Estimates, from a fitted model

For each compound: ML-estimated band gap [eV]; ML-estimated hardness [GPa]; ML-estimated static dielectric constant ε(0); ML-estimated coefficient of thermal conductivity [W/(m K)]
Eu1 Fe1 La2 O6: 2.42 8 26 3.18
Pb<sub>2</sub>BrOF (space group No. 67): 3.15 1.1 27 0.54
Na6PdN4O4: 1.94 1.9 7.1 2.17
Rb2HgTeI8: 1.70 0.57 10 0.286
Cd<sub>0.98</sub>Hg<sub>0.02</sub>Ga<sub>2</sub>Te<sub>4</sub>: 1.64 2.0 12 1.62
La4Ti3S6O6: 1.69 4.2 43 1.67
AgIn<sub>6</sub>Rb<sub>2</sub>SbSe<sub>13</sub>: 1.60 1.5 16 0.456
Sb<sub>1.97</sub>Ba<sub>0.03</sub>Se<sub>3</sub>: 1.14 0.8 90 0.87
Ga<sub>0.15</sub>P<sub>0.08</sub>Zn<sub>0.92</sub>S<sub>0.85</sub>: 2.63 3.0 10 3.18
LaNaO<sub>2</sub>: 5.24 4.2 19 3.30
CsMo<sub>3</sub>Br<sub>3</sub>Cl<sub>3.76</sub>O<sub>0.24</sub>: 2.24 1.3 7.1 0.71
K<sub>16</sub>H<sub>22</sub>As<sub>6</sub>F<sub>2</sub>N<sub>2</sub>Sn: 2.46 1.2 7.8 0.95
Na<sub>0.9</sub>Li<sub>0.1</sub>ClO<sub>2</sub>: 3.43 1.1 5.8 1.56
CaScSi4N7: 4.61 19 14 7.0
Bi<sub>1.91</sub>Sb<sub>0.09</sub>YO<sub>4</sub>Cl: 2.41 3.3 22 1.74
Al<sub>1.7</sub>Ga<sub>0.3</sub>O<sub>3</sub>: 7.98 19 10 11.3
KF0.94Cl0.06: 9.91 0.25 5.4 4.68
Fe<sub>4</sub>Ga<sub>6</sub>S<sub>13</sub>: 1.55 3.4 11 3.96
RbInTe2: 1.88 0.9 10 0.94
Nd<sub>1.75</sub>Y<sub>0.25</sub>S<sub>3</sub>O<sub>12</sub>: 6.97 3.5 8 1.85
ReCs<sub>2</sub>Br<sub>6</sub>: 2.07 0.9 6.6 0.56
Sn<sub>0.8</sub>Ge<sub>0.2</sub>Se: 0.90 0.9 33 0.83
Ag2 S4 Ti1 Zn1: 1.97 2.4 10 0.76
Zn<sub>0.8</sub>Mg<sub>0.2</sub>Ga<sub>2</sub>O<sub>4</sub>: 4.59 12 10 8.5
SnAl<sub>2</sub>Ba<sub>6</sub>Se<sub>11</sub>: 2.17 2.5 12 0.61
CuInLa<sub>3</sub>Se<sub>7</sub>: 1.82 3.4 16 0.77
Mg<sub>0.7</sub>Zn<sub>0.3</sub>S: 4.40 2.0 7.5 4.82
TiO0.1Se1.9: 0.04 1.5 60 2.98
Cr<sub>4</sub>Ge<sub>1.11</sub>C<sub>1.89</sub>O<sub>12</sub>: 3.06 10 10 3.98
Ta<sub>2</sub>Rb<sub>3</sub>SbS<sub>11</sub>: 2.13 1.3 10 0.73
PbAgAlS<sub>3</sub>: 2.07 1.5 22 0.50
ZnTe2.09In2Se1.91: 1.57 1.8 11 1.82